Machine-learning estimates, not calculations

Pm-3m MgAu(111)/Pm-3m HfRu(111) stack | ML-predicted r²SCAN+rVV10 | ideal work of separation: 4.09 J m-2
P63/mmc Cd(10-10)/R-3m PtCoO2(0001) stack | ML-predicted r²SCAN+rVV10 | ideal work of separation: 3.76 J m-2
Pm-3m TbHg(110) on I-42d CuGaTe2(110) | ML-predicted r²SCAN+rVV10 (remark: this method failed a lab check: work of separation) | ideal work of separation: 1.51 J m-2
Fm-3m Ca(111)/P6/mmm LaZn5(10-10) stack | ML-predicted r²SCAN+rVV10 | ideal work of separation: 1.81 J m-2
Mg(0001)/molybdenum disilicide-structured WSi2(110) stack | ML-predicted r²SCAN+rVV10 (remark: this method has passed no lab check, and failed one on pairs that react) | ideal work of separation: 2.1 J m-2
P63/mmc Ti2AlC(0001)/P4/mbm Mo3B2(100) stack | ML-predicted r²SCAN+rVV10 | ideal work of separation: 4.9 J m-2
Im-3m V(111)/P63/mmc Ho(10-10) stack | ML-predicted r²SCAN+rVV10 | ideal work of separation: 3.31 J m-2
P-3m1 BaMg2Sb2(0001) on Pnma SnSe(100) | ML-predicted r²SCAN+rVV10 | ideal work of separation: 0.6 J m-2